At the ML-DFT-r2SCAN level, tetragonal AlCo8Si3Ge3(001) (space group P4mm) shows a WF of 4.78 eV.
At the ML model of the study of adsorption in HSE06+D4 (starting from r²SCAN's structures) level, a (100) slab of cubic Sc32As31 (scandium arsenide) (space group Pm-3m) shows a HSE06-D4 Ead of H of -0.10 eV.
According to ML-r²SCAN+U and HSE06, FeAlSi4O11 (space group P1) has an ε_inf of 2.39.
At the ML-r²SCAN+rVV10 with HSE06 band edges level, the rock salt-structured LiCl(001)/Ni(001) interface shows an n-type Schottky barrier of 3.56 eV.
According to ML-DFT-r2SCAN, cubic intermetallic La6Mn13In4 (space group Im-3m) has an intrinsic resistivity at 300 K of 169 μΩ·cm.
At the ML-DFT-r2SCAN level, hexagonal intermetallic SrFe2In3 (space group P6/mmm) shows a plasma frequency of 2.67 eV.
At the ML-r²SCAN+rVV10 level, monoclinic Cs5RbLaCl9 (cesium rubidium lanthanum chloride) (space group Cm) shows a heat of formation of -2.45 eV atom⁻¹.
At the ML-DFT-r2SCAN level, monoclinic intermetallic Mg8Ir2Sn (space group C2/m) shows a predicted VBM–CBM gap of 0.00 eV.
According to ML-DFT-r2SCAN, VCoNi2 (space group I-4m2) has a plasma frequency of 3.77 eV.
At the ML-DFT-r2SCAN level, tetragonal Li2SrV4O12 (lithium strontium vanadium oxide) (space group P4/nbm) (at 300 K) shows an isotopically pure κph of 2.05 W m⁻¹ K⁻¹.
According to ML-r²SCAN+rVV10 with HSE06 band edges, a zirconium dopant on a lanthanum site in hexagonal La3BeTiS7 (lanthanum beryllium titanium sulfide) (space group P63) (remark: further charges may be stable) has a (+1/0) CTL above the VBM of 1.18 eV.
At the ML-DFT-r2SCAN level, cubic Si2TcS(100) (space group Fm-3m) shows a WF of 4.81 eV.
At the ML-DFT-r2SCAN level, an amorphous SiO2–HfO2 dielectric stack incorporating a layer of Ge–Pm–O with cation fractions of 50% Ge and 50% Pm (remark: a learned potential made the glass; this method failed a lab check; the HfO2 is largely crystalline) shows a shift in threshold voltage of -0.292 V.
According to ML-DFT-HSE06, a potassium dopant on a barium site in orthorhombic BaCu2Se2 (remark: further charges may be stable) has a (0/-1) CTL above the VBM of 0.01 eV.
At the ML-DFT-r2SCAN level, a (111) slab of orthorhombic Pd2S (palladium sulfide) (space group Pnma) shows a Cl adsorption energy (r2SCAN) of -0.50 eV.
According to ML-DFT-PBEsol, trigonal Ta5N3 (tantalum nitride) (space group P31m) has a compression modulus of 315 GPa.
At the ML-r²SCAN+rVV10 level, BaBi2MoOF13 (space group P21/c) shows a compression modulus of 35.2 GPa.
At the ML-r²SCAN with HSE06's shift level, glassy (B2O3)0.399(TiO2)0.601 (remark: a learned potential made the glass; this method failed a lab check) shows a predicted band gap energy by the Tauc method of 4.33 eV.
According to ML-DFT-r2SCAN, a (01-11) slab of trigonal Sc2UO6 (scandium uranium oxide) (space group P321) has a γ_surf of 1.03 J/m^2.
At the ML-r²SCAN and r²SCAN+rVV10 level, monoclinic SnC4N2H4Br2 (space group C2/m) shows a static relative permittivity of 7.9.
At the ML-DFT-r2SCAN level, the (01-18) surface of Sc2Te3 (space group R-3c) shows a VBM depth below vacuum of 5.42 eV.
According to ML-r²SCAN+rVV10 with HSE06 band edges, Gd on Mg's site in Mg2CdZnSe4 (space group I-42m) (in the growth that favours it most) (remark: further charges may be stable) has a defect formation energy at mid-gap of 0.57 eV.
According to ML-DFT-r2SCAN, an amorphous SiO2–HfO2 dielectric stack incorporating a layer of Po–Nb–O with cation fractions of 75% Po and 25% Nb (remark: a learned potential made the glass; this method failed a lab check; the HfO2 is largely crystalline) has a shift in threshold voltage of -0.855 V.
According to ML-r²SCAN+rVV10, the 1L PtTe2/NiTe2 interface has a Wad (unrelaxed) of 0.40 J/m^2.
According to ML-DFT-r2SCAN, the (110) surface of Mg2SnGeN4 (space group I-4) has a γ_surf of 1.99 J/m^2.
At the ML-r²SCAN+rVV10 level, glassy (Al2O3)0.48(Ta2O5)0.28(Nb2O5)0.24 (remark: a learned potential made the glass) shows a formation energy of -3.05 eV atom⁻¹.
At the ML-DFT-r2SCAN level, the Zn–Ag exchange defect in tetragonal Ag2ZnGeSe4 (space group I-42m) (charge: 0) shows a formation energy of a close antisite pair of 0.16 eV.
According to ML-r²SCAN+rVV10 with HSE06 band edges, TbPO4(100) on YF3(101) (remark: 4f levels left out) has a valence band offset of TbPO4 with respect to YF3 of 2.31 eV.
At the ML-r²SCAN+U+rVV10 level, tetragonal Tl3Mn2Cl7 (thallium manganese chloride) (space group I4/mmm) shows a me* of 0.71 m₀.
According to ML-DFT-HSE06, cubic intermetallic HfMnHgAl (space group F-43m) has a predicted VBM–CBM gap of 0.00 eV.
According to ML-r²SCAN+rVV10, glassy Ge22Sb49Te21Se8 (remark: a learned potential made the glass) has a Young modulus of 30.6 GPa.
At the ML-r²SCAN+rVV10 level, tetragonal Pr2Be3Zn3Si8P18(111) (space group P4nc) shows a γ_surf of 1.12 J/m^2.